Estimates, from a fitted model

Typical value at room temperature, ML-estimated formation enthalpy of NaMgNbCl8: -1.68 eV/at.
Typical value at room temperature, ML-estimated band gap of Ba4GaS0.3N2.7O: 1.99 eV
Typical value at room temperature, ML-estimated elastic constant c33 of CeIr2.9Rh0.1: 226 GPa
Typical value at room temperature, ML-estimated band gap of Bi5PbS4ClO20: 3.69 eV